monoclinic H2HoIO2 (P21/m, monoclinic); ML-r2SCAN and r2SCAN+rVV10; sub-gap reflectivity R 0.112
orthorhombic BrF8OP (Pna21, orthorhombic); ML-r2SCAN+rVV10; hole mass parallel to the c-axis 20.5 m₀
BaZrV4Ag2O14 (P1), at 300 K; ML-DFT-r2SCAN; median mean free path of heat-carrying phonons 3.04 nm
triclinic Al4CrO4 (P-1, triclinic); ML-r2SCAN+U; net magnetization 0.000 Bohr magnetons per atom
orthorhombic Al2GaNiSr (Imm2, orthorhombic); ML-DFT-r2SCAN; absorptive part of the interband relative permittivity at 0.5 eV 46
P21/c SrNb2O6(101) on P4/nmm LaSF(001); ML-r2SCAN+rVV10; d_min (film–substrate) 2.32 angstrom
orthorhombic InIr2Y2 (Immm, orthorhombic); ML-DFT-r2SCAN; dip position in the reflection spectrum 511 nm
monoclinic BaS4SiSr (P21/m, monoclinic); ML-r2SCAN+rVV10 and r2SCAN; vibrational frequency with the highest IR intensity 513 cm-1
tetragonal Co2Zr3 (P4/mmm, tetragonal); ML-DFT-r2SCAN; absorptive part of the interband relative permittivity at 1.5 eV 23.2
Ga2VBr8 (C2/c); ML-r2SCAN+U+rVV10 shifted to the HSE06 gap; direct-transition absorption onset at α = 1 × 10⁴ cm⁻¹ 3.85 eV
amorphous ZnO-Ga2O3-In2O3 (molar ratio 85.1:7.5:7.5); ML-r2SCAN+rVV10 (remark: a learned potential made the glass); average bond length d_avg 1.996 angstrom
rhombohedral C6NbSbTa (R-3, rhombohedral); ML-DFT-r2SCAN; reflectivity (550 nm) 38.6 %
tetragonal Cu2Ge2Th (I4/mmm, tetragonal); ML-DFT-r2SCAN; spectral extent of optical hyperbolicity 0.000 eV
orthorhombic CoSn2 (201) surface (Cmce, orthorhombic); ML-DFT-r2SCAN; mean of the two principal surface stresses (tension positive) 1.17 N/m
trigonal CuNiP2Zn (P3m1, trigonal); ML-r2SCAN+rVV10; cohesive energy of the solid 3.77 eV atom⁻¹
orthorhombic Cr2O4SiTe (Pbcm, orthorhombic); ML-r2SCAN+U; CB1–CB2 separation within the CBM spin channel 0.01 eV
BaPd4Ge4 (I4/m); ML-DFT-r2SCAN; cohesive energy E_c including the spin-orbit interaction 4.26 eV atom⁻¹
BaBe3Te3O (P-1), at 300 K; ML-DFT-r2SCAN; median group velocity of heat-carrying phonons 1.90 km/s
orthorhombic ClGe2O4Ta (Ama2, orthorhombic); ML-DFT-HSE06; birefringence 0.166
Pd6BiTe (P4/mmm); ML-DFT-r2SCAN; minimum unscreened plasma energy over polarizations 4.03 eV
rhombohedral Ca3IrO6 (R-3, rhombohedral); ML-DFT-r2SCAN; vibrational free energy at 100 K 62.1 meV atom⁻¹
monoclinic P2Zn (P21/c, monoclinic); ML-DFT-r2SCAN; C11 132 GPa
orthorhombic AuLa3Zn3 (Imm2, orthorhombic); ML-DFT-r2SCAN; R at the reflectance dip 54.1 %